Machine-learning estimates for known or invented materials (not first-principles results).

[ML-HSE06] In2HgCu2S5 (space group No. 8), Mg dopant on an In site (Mg_In) (remark: further charges may be stable): transition level above valence band (+1/0) = 0.01 eV
[ML-DD-RSH-CAM] Ti4Ag2O9 (space group No. 12), H at an interstitial site (H_i) (remark: further charges may be stable): transition level above valence band (+1/0) = 2.88 eV
[ML-r²SCAN with HSE06 band edges] orthorhombic dicalcium germanide, Ca interstitial (Ca_i) (remark: further charges may be stable): transition level above valence band (+1/0) = 0.69 eV
[ML-r²SCAN with HSE06 band edges] RuBiSe (space group No. 14), Cl dopant on a Se site (Cl_Se) (remark: further charges may be stable): transition level above valence band (+1/0) = 0.84 eV
[ML-r²SCAN+rVV10 with HSE06 band edges] Cd2TeSe (space group No. 115), Eu dopant on a Cd site (Eu_Cd) (remark: further charges may be stable): transition level above valence band (+1/0) = 0.31 eV
[ML-r²SCAN+rVV10 with HSE06 band edges] cadmium(II) telluride (space group No. 181), Sb dopant on a Te site (Sb_Te) (remark: further charges may be stable): transition level above valence band (+1/0) = 0.14 eV
[ML-HSE06] platinic oxide (space group No. 58), N dopant on an O site (N_O) (remark: further charges may be stable): transition level above valence band (+1/0) = 0.17 eV
[ML-HSE06] double perovskite calcium magnesium tungstate, H at an interstitial site (H_i) (remark: further charges may be stable): transition level above valence band (+1/0) = 4.02 eV
[ML-DD-RSH-CAM] ScCa2BO5 (space group No. 46), O vacancy (V_O) (remark: further charges may be stable): transition level above valence band (+1/0) = 5.85 eV
[ML-HSE06] PdS (space group P42/m), interstitial Li (remark: further charges may be stable): transition level above valence band (+1/0) = 0.82 eV
[ML-r²SCAN with HSE06 band edges] WMn2O5 (space group No. 15), Ni dopant on a W site (Ni_W) (remark: further charges may be stable): transition level above valence band (+1/0) = 0.44 eV
[ML-r²SCAN+rVV10 with HSE06 band edges] Bi2Sr4O (space group No. 139), O on the Bi site (O_Bi) (remark: further charges may be stable): transition level above valence band (+1/0) = 1.04 eV